README: all listed values are machine-learned estimates of what the stated method would give and should not be cited as calculations or measurements. Some random noise has been added.

Modelling a single S atom replacing Se paired with a single Cl atom replacing Se at nearest-neighbour distance in monolayer WSe2 with surrogate HSE06, one finds that the complex binding energy (sum of the two neutral formation energies minus that of the neutral pair) is 0.4 eV.
Entry for the 1NN complex of the Nb-on-Hf substitution with substitutional Co on the Hf site in HfSiO4: surrogate HSE06 binding energy (cost of moving the two defects far apart, all species neutral) = about 5.9 eV.
In the surrogate r2SCAN description of a single H interstitial at the interface of Si(111) with an overlayer of Zr2Si (remark: an idealized interface), the interfacial segregation energy is -2.1 eV.
With the surrogate HSE06 functional, the neutral-pair binding energy (positive when the pair is more stable than its separate neutral parts) for Al at an interstitial site and Cu on the Hf sublattice in adjacent positions in the HfSiO4 lattice works out to 8.66 eV.
At the surrogate HSE06 level, the pair binding energy (neutral charge states, negative if unbound) for Ca occupying one Ga site immediately neighbouring substitutional S on the As site in GaAs (F-43m) is 2.3 eV.
The surrogate r2SCAN+rVV10 relaxed separation work for a layer of Pd(111) on a substrate of monoclinic tungsten trioxide-type WO3(010) with a sheet density of 4.5e14 O atoms per cm² sandwiched between them (remark: this method failed a lab check: a work of adhesion's change between two substrates) is about 0.49 J/m².
For interstitial Nb at the boundary between Si(001) and a film of amorphous Ta0.7Ga0.3O2.2 (remark: an idealized interface; a learned potential made the glass), the surrogate r2SCAN segregation energy per atom (most stable interface position minus a position inside the semiconductor) is about 0.1 eV.
In this work, the segregation energy (energy change on moving the dopant from inside the semiconductor to its most stable interface site) for the vanadium interstitial at an interface site in the Mo3Ge/Ge(110) stack (remark: an idealized interface) at the surrogate r2SCAN level is about -3.0 eV.
In surrogate r2SCAN, the interfacial dopant segregation energy associated with the B interstitial where amorphous PrYO3 meets Ge(001) (remark: an idealized interface; a learned potential made the glass) is -3.21 eV.
The short answer is that the surrogate HSE06 trap binding energy (last interstitial only, all species neutral, positive if trapped) for the Mn_i defect added to the dopant-decorated vacancy Ga3V in germanium is 2.98 eV.
For the segregation energy per atom (most stable interface position minus a position inside the semiconductor) for the In_Si substitutional defect at the interface of SiGe(001) with an overlayer of amorphous SrO (remark: an idealized interface; a learned potential made the glass), the surrogate r2SCAN value is about -0.26 eV.
The capture energy (drop in energy on adding one neutral interstitial to the neutral cluster) obtained with surrogate HSE06 for the defect in Si (Fd-3m) made by adding the Cu interstitial to a single AsV defect is 3.62 eV.
If you need the relaxed separation work (lower of the values for leaving the impurity on the film or on the substrate) for Pt(001)/RuO2(110) (rutile structure) with 2.0 atoms/nm² of Cl between film and substrate (remark: this method has passed no lab check, and failed one on pairs that react), surrogate r2SCAN+rVV10 gives 1.36 J/m2.
Next is interstitial Nb located at the SiGe(001)/amorphous Al0.6Hf0.4O1.7 boundary (remark: an idealized interface; a learned potential made the glass), where surrogate r2SCAN puts the interfacial segregation energy at -0.1 eV.
The predicted segregation energy per dopant atom for substitutional As on the Si site at the plane of contact between Zr5Ge3 and Si(110) (remark: an idealized interface), using surrogate r2SCAN, is about -1.4 eV.
For a system consisting of an overlayer of Ni(001) on rock salt-type TaN(001) with Cl at an areal density of 10.4 nm^-2 at the buried interface (remark: this method has passed no lab check, and failed one on pairs that react), the surrogate r2SCAN+rVV10 relaxed separation work (lower of the values for leaving the impurity on the film or on the substrate) is about 1.0 J/m2.
